## Ga2V3NbTiO12 (Imm2, No. 44)
ML-r²SCAN+U results
hole mass: 11.9 mₑ

## GaRuFeTa (F-43m, No. 216)
ML-DFT (r2SCAN) results
hole mass: 0.35 mₑ

## Hf2K2O3S2 (C2/m, No. 12)
ML-DFT (r2SCAN) results
hole mass: 1.35 mₑ

## SmP5O14 (P21/c, No. 14)
ML-DFT (r2SCAN) results
hole mass: 20.4 mₑ

## ordered K0.5Na0.5NbO3 (Pm, No. 6)
ML-DFT (r2SCAN) results
hole mass: 2.38 mₑ

## B7As4P3 (F-43m, No. 216)
ML-HSE06 with spin-orbit coupling where it matters, averaged at 300 K results
⟨mh*⟩ (HSE06): 0.33 mₑ

## ZnCa2F6 (P-1)
ML-DFT (r2SCAN) results
hole mass: 6.2 mₑ

## ordered Mg0.2Zn0.8Te0.25Se0.75 (R3, No. 146)
ML-HSE06 with spin–orbit coupling results
hole mass: 0.74 mₑ

## K2PCl7 (Fm-3m, No. 225)
ML-r²SCAN+rVV10 results
hole mass: 1.53 mₑ

## Sn3Bi2Te6 (R-3m, No. 166)
ML-r²SCAN+rVV10 results
hole mass: 0.186 mₑ

## CaZnZr2O6 (C2/c)
ML-DFT (r2SCAN) results
hole mass: 2.57 mₑ

## K(H2)(SH) (Cm)
ML-r²SCAN+rVV10 results
hole mass: 2.14 mₑ